Estimates, from a fitted model

Each compound, then its ML-estimated enthalpy of formation [eV/atom]
gallium(III) hydride (GaH3) = 0.17
RhCr = -0.10
CsI6Sb = -0.61
Ni0.1Au0.9Cl = -0.29
SiNi2Rh = -0.54
Ga2Nb2H2O9 = -2.31
CuMnTeS = -0.49
ZrW7 = -0.04
Bi2Al4O15 = -1.89
dipotassium hexachlorotungstate (K2WCl6) = -1.63
BaGeI4 = -1.11
CeAsCl = -1.98
P2Pt2Er = -1.04
Ni10Sc7 = -0.51
Sc2MgCaH10 = -0.49
Fe3Te6Pt4 = -0.28